Machine-learning estimates, not calculations

wurtzite ZnO (P6_3mc, hexagonal), interstitial Si diffusion, +2 charge state by ML-estimated r²SCAN => migration barrier 0.98 eV
fluorite-type NiSi2 (Fm-3m, cubic), V(Si)-mediated Ga(Si) diffusion by estimated r²SCAN => migration barrier 1.92 eV
monoclinic HfO2, Be(i)-Co(i) associate by estimated HSE => association energy (> 0 is attractive) for Be(i)[2-] + Co(i)[1-] ⇌ (Be(i)–Co(i))[3-] 0.4 eV
bixbyite In2O3 (Ia-3), interstitial C next to interstitial O by ML-HSE => association energy (> 0 is attractive) for C(i)[0] + O(i)[0] ⇌ (C(i)–O(i))[0] 2.47 eV
SiC (P63mc), Ta migration by the vacancy mechanism, 4H, on Si's site, paired with a vacancy of Si, charge +2 by ML-estimated r²SCAN => migration barrier 5.2 eV
hexagonal BN, Mg(B)-P(B) associate by estimated HSE => association energy (> 0 is attractive) for E_F = E_v + E_g/2 2.6 eV
fluorite-type CaF2 (Fm-3m, cubic), interstitial La diffusion, +3 charge state by ML-estimated r²SCAN => migration barrier 2.85 eV
wurtzite GaN (P6_3mc, hexagonal), Li(Ga)-Fe(i) associate by ML-estimated HSE (remark: shallow levels aren't counted) => charge-state transition level (0/1-) under the CBM 1.12 eV
diamond cubic Si, C(i)-Li(i) associate by surrogate HSE => association energy (> 0 is attractive) for C(i)[0] + Li(i)[1+] ⇌ (C(i)–Li(i))[1+] 0.71 eV
HfSiO4 (I41/amd), Al on Hf's site next to Ge on Hf's site by ML-HSE => association energy (> 0 is attractive) for E_F = E_v + E_g/2 0.14 eV
bulk 2H-MoS2 (P6_3/mmc, hexagonal), interstitial vanadium diffusion, +2 charge state by estimated r²SCAN => migration barrier 1.41 eV
hexagonal La2O3 (P-3m1, trigonal), interstitial Pd diffusion, +2 charge state by estimated HSE => migration barrier 1.5 eV
diamond-cubic Ge, O(Ge)-Cu(i) associate by surrogate HSE => association energy (> 0 is attractive) for O(Ge)[1-] + Cu(i)[1+] ⇌ (O(Ge)–Cu(i))[0] 1.11 eV
monoclinic Ga2O3, Sn(Ga)-Ni(i) associate by ML-HSE => association energy (> 0 is attractive) for Sn(Ga)[1+] + Ni(i)[2+] ⇌ (Sn(Ga)–Ni(i))[3+] -0.97 eV
alpha-quartz SiO2 (P3221), Be on Si's site next to Ge on Si's site by ML-HSE (remark: shallow levels aren't counted) => charge-state transition level (1-/2-) referenced to the VBM 3.04 eV
2H-WSe2, Mo(W)-Co(i) associate by ML-HSE => association energy (> 0 is attractive) for Mo(W)[0] + Co(i)[0] ⇌ (Mo(W)–Co(i))[0] -0.09 eV